Values estimated by a neural network for possibly hypothetical materials:

| crystal | space group | case | functional | remark | result |
|---|---|---|---|---|---|
| FOY | P2_1/c, #14 | Zr atom occupying an Y lattice site | ML-HSE06 | further charges may be stable | transition level above valence band (+1/0) 5.47 eV |
| GeN3V5 | P6_3/mmc, #194 | - | ML-r2SCAN | - | mean linear thermal expansion at 300 K 8.4 ppm/K |
| Cl2O2W | Pmc2_1, #26 | F atom occupying an O lattice site | ML-HSE06 | further charges may be stable | transition level above valence band (+1/0) 2.40 eV |
| monolayer ZrS2/Cd(0001) | - | - | ML-r2SCAN+rVV10 with HSE06 band edges | this method failed a lab check | electron barrier 0.27 eV |
| amorphous Al14Sb12Se54Te20 | - | - | an ML model of a learned potential | - | density 4.79 g/cm³ |
| LiSi2N3 | Cmc21 | O on N's site | ML-HSE06 | further charges may be stable | transition level above valence band (+1/0) 4.83 eV |
| tetragonal TiGa3(001) on trigonal TiS2(0001) | - | - | ML-r2SCAN+rVV10 | this method failed a lab check | work of separation 1.43 J/m² |
| AcNbO7RbSb | P4/mmm, #123 | - | ML-r2SCAN | - | hole mass 2.30 m_e |
| Fe2O7Si2 | C2/m, #12 | V_Fe migration, ion charge: 3, path: the easiest | ML-HSE06 on a learned potential's paths | - | migration barrier 1.51 eV |
| AgAsO13P4 | P-3c1, #165 | - | ML-r2SCAN | - | estimated band gap 2.41 eV |
| C2/m Nb2Se(001) on Ia-3 In2O3(110) | - | - | ML-r2SCAN+rVV10 with HSE06 band edges | this method failed a lab check | electron barrier -0.37 eV |
| amorphous Se46La34Ti11Al9 oxide | - | - | ML-r2SCAN | a learned potential made the glass | estimated gap with tail states 3.23 eV |
| HfO2 with a HfTi metal gate | - | - | ML-r2SCAN | a learned potential made the glass | unrelaxed work of separation 4.14 J/m² |
| Sc2Mn3 | P63/m | - | ML-r2SCAN | - | plasma frequency 1.53 eV |
| NdPS | Pnma, #62 | F atom occupying a S lattice site | ML-DD-RSH-CAM | further charges may be stable; 4f levels left out | transition level above valence band (+1/0) 0.74 eV |
| cubic NaF(100)/tetragonal LaCuOS(001) heterointerface | - | - | ML-r2SCAN+rVV10 with HSE06 band edges | - | valence offset (film less substrate) -4.84 eV |